Estimates, from a fitted model

# ML-estimated formation enthalpy [eV/at.]; ML-estimated volume per atom [Å³]
Th5Pb3: -0.49 31
Cs2RbPuCl6: -2.37 37
ErPo: -1.29 30
NpCo: -0.19 16.5
UGeSO7: -2.19 14.7
UWS6: -0.93 23
Rb2PuO4: -2.51 18.7
Th3Sb: -0.60 31
PaI5 (C2/c, no. 15): -1.01 43
Ta0.99U0.01N0.98: -1.21 10.7
ThCo3: -0.20 15.4
ThIr2O6: -1.92 12.5
Th0.95Tb0.05In2: -0.45 27
In4Th: -0.35 26
Np2Te5: -1.01 29
ThZr2Se6: -1.62 26
CaPuO3: -3.47 14.3
ThTe2 (thorium ditelluride): -1.40 31
NpAu3: -0.42 19.6
SrThAs2: -1.46 29
PoS2: -0.05 26
Er2U3O12: -3.50 14.5
Ba4Np: 0.04 53
Np2S5: -1.55 21
Np0.1Y2.9Ni5O12: -2.23 10.9
Be2Th: -0.09 17.3
SrPuO3: -3.45 15.5
PaCd3I6Cl5: -1.18 35
UZnO4: -2.77 12.9
U5Bi3: -0.30 28
U2O3 (uranium sesquioxide): -3.39 14.8
PuBi (plutonium monobismuthide): -0.79 33